Estimates for ideal, clean interfaces

Ta(110) on MoSi2(101) (molybdenum disilicide structure) by surrogate r2SCAN+rVV10 (remark: this method has passed no lab check, and failed one on pairs that react) → work of separation W_sep 4.4 J/m2
AgInS2(101)/NbFeSb(110) by surrogate r2SCAN+rVV10 → work of separation W_sep 1.8 J/m2
HfW2(110)/LiGa(110) by surrogate r2SCAN+rVV10 → work of separation W_sep 3.2 J/m2
Rb2Se(111)/rhombohedral Al2O3(0001) by surrogate r2SCAN+rVV10 → work of separation W_sep 1 J/m2
TiSb2(101)/TaNi2(001) by surrogate r2SCAN+rVV10 → work of separation W_sep 3.1 J/m2
PdAs2(110)/InGaAs2(112) [zincblende (110)] by surrogate r2SCAN+rVV10 (remark: this method failed a lab check: work of separation) → work of separation W_sep 1.3 J/m2
Pm-3m NbRh3(100) on Fm-3m PtIn2(110) by surrogate r2SCAN+rVV10 → work of separation W_sep 3.2 J/m2
Cu6Sn5(001)/VRh3(100) by surrogate r2SCAN+rVV10 → work of separation W_sep 3.7 J/m2
Fm-3m Cu(111) on I4/mcm RbN3(100) by surrogate r2SCAN+rVV10 (remark: this method failed a lab check: work of separation) → work of separation W_sep 0.5 J/m2
IrO2(100)/Ag2F(01-11) by surrogate r2SCAN+rVV10 → work of separation W_sep 1.7 J/m2
Fm-3m HfN(100) on Fm-3m YSe(100) by surrogate r2SCAN+rVV10 → work of separation W_sep 0.9 J/m2
Cr3Si(100)/Pd4S(001) by surrogate r2SCAN+rVV10 → work of separation W_sep 4.3 J/m2
Nb3Si2(100)/trigonal GeO2(10-11) by surrogate r2SCAN+rVV10 (remark: this method failed a lab check: work of separation) → work of separation W_sep 2.9 J/m2
Pnma BaBr2(100) on I-42d SiO2(110) by surrogate r2SCAN+rVV10 → work of separation W_sep 1.1 J/m2
Ti2GaC(0001)/Hf5Al3N(0001) by surrogate r2SCAN+rVV10 → work of separation W_sep 4.1 J/m2
NbIr(100)/Ba3Nb2O8(01-12) by surrogate r2SCAN+rVV10 (remark: this method failed a lab check: work of separation) → work of separation W_sep 1.4 J/m2
PtSe2(0001)/FePt(001) by surrogate r2SCAN+rVV10 → work of separation W_sep 2.1 J/m2
Im-3m Nb(111) on P63/mmc PtSb(10-11) by surrogate r2SCAN+rVV10 → work of separation W_sep 4.2 J/m2
Pm-3m ErMg(100) on Im-3m Fe(100) by surrogate r2SCAN+rVV10 → work of separation W_sep 2.9 J/m2
AgCu2PS4(010)/CaCN2(11-20) by surrogate r2SCAN+rVV10 → work of separation W_sep 0.5 J/m2
Cmcm CaTi2O4(021) on I41md NbP(103) by surrogate r2SCAN+rVV10 → work of separation W_sep 2.8 J/m2
TaGe2(0001)/InP(100) by surrogate r2SCAN+rVV10 (remark: this method failed a lab check: work of separation) → work of separation W_sep 2 J/m2
In(101)/GaAs(110) by surrogate r2SCAN+rVV10 (remark: this method failed a lab check: work of separation) → work of separation W_sep 0.7 J/m2
CuPd(110) on TaSi2(10−11) (C40 structure) by surrogate r2SCAN+rVV10 (remark: this method has passed no lab check, and failed one on pairs that react) → work of separation W_sep 3.9 J/m2
R3c Ag3AsS3(11-20) on P4/nmm BaHCl(001) by surrogate r2SCAN+rVV10 → work of separation W_sep 0.3 J/m2
I4/mmm TiGa3(101) on Cmcm CaAg(111) by surrogate r2SCAN+rVV10 → work of separation W_sep 1.9 J/m2
orthorhombic SrZrO3(010)/ZnSe(100) by surrogate r2SCAN+rVV10 → work of separation W_sep 1.2 J/m2
Fm-3m SnTe(111) on R-3m CsICl2(12-32) by surrogate r2SCAN+rVV10 → work of separation W_sep 0.2 J/m2
Ta2C(01-11)/TaB(001) by surrogate r2SCAN+rVV10 → work of separation W_sep 4.7 J/m2
Cs(110)/Mo3Ga(110) by surrogate r2SCAN+rVV10 → work of separation W_sep 1.1 J/m2
PbSe(100)/cubic GeTe(111) by surrogate r2SCAN+rVV10 → work of separation W_sep 0.4 J/m2
Fd-3m ZrW2(100) on I4/mcm W2B(101) by surrogate r2SCAN+rVV10 → work of separation W_sep 5.4 J/m2